Neural-network predictions (not first-principles results)

We ran ML-r²SCAN with HSE06 band edges on Mo on Mg's site in Mg2ZrO4 in C2/m (in the growth that favours it most) (remark: further charges may be stable) and found that its formation energy for E_F in the middle of the band gap is -0.54 eV.
When Ba12Zn6N in R-3 is calculated with ML-r2SCAN meta-GGA, the predicted bandgap is 0.00 eV.
When NaAgAl2Se4 in I-4 is calculated with ML-r2SCAN meta-GGA, the electronic dielectric constant is 5.11.
When melt-quenched amorphous 31.6Ta2O5–38.2GeO2–15.4La2O3–14.7SiO2 (mol%) is calculated with ML-r²SCAN with HSE06's shift (remark: a learned potential made the glass; this method failed a lab check), the predicted optical gap E_opt from Tauc extrapolation is 5.09 eV.